Q: What does ML-r²SCAN+U give for the (100) face of Cu<sub>3</sub>Ge<sub>2</sub>Nb<sub>2</sub>O<sub>12</sub> (#201)?
A: The VBM depth below vacuum is 6.61 eV.

Q: What does ML-r²SCAN give for the (110) surface of C10H8N4O2 (P21/c)?
A: The VBM depth below vacuum is 5.92 eV.

Q: What does ML-r²SCAN+rVV10 give for the (310) face of CaLa<sub>6</sub>Sc<sub>2</sub>Te<sub>13</sub> (calcium lanthanum scandium telluride) (#36)?
A: The VBM depth below vacuum is 4.88 eV.

Q: What does ML-r²SCAN give for the (10-14) face of Ca<sub>2</sub>GdBiO<sub>6</sub> (calcium gadolinium bismuth oxide) (#146)?
A: The VBM depth below vacuum is 5.26 eV.

Task: estimate the ML-r²SCAN result for the (11-1) face of NaPaTiO<sub>5</sub> (sodium protactinium titanium oxide) (#15).
Answer: VBM depth below vacuum 6.26 eV

Task: estimate the ML-r²SCAN result for the (111) face of LiCu<sub>3</sub>TiTe<sub>4</sub> (lithium copper titanium telluride) (#215).
Answer: VBM depth below vacuum 4.73 eV

Q: What does ML-r²SCAN give for the (110) surface of Rb2PdSi5S12 (I4/mcm)?
A: The VBM depth below vacuum is 4.84 eV.

Task: estimate the ML-r²SCAN+rVV10 result for the (114) face of InCs<sub>2</sub>AsTe (#57).
Answer: VBM depth below vacuum 3.24 eV

Task: estimate the ML-r²SCAN+rVV10 result for the (010) surface of KVO3 (Cc).
Answer: VBM depth below vacuum 6.45 eV

Task: estimate the ML-r²SCAN+rVV10 result for the (1-13) face of FrCsSbH<sub>2</sub>Pd (#1).
Answer: VBM depth below vacuum 2.94 eV

Q: What does ML-r²SCAN give for the (010) face of K<sub>2</sub>Cs<sub>2</sub>SiO<sub>4</sub> (#2)?
A: The VBM depth below vacuum is 2.48 eV.

Q: What does ML-r²SCAN+U give for the (123) face of MnCr<sub>2</sub>O<sub>4</sub> (manganese chromium oxide) (#74)?
A: The VBM depth below vacuum is 4.58 eV.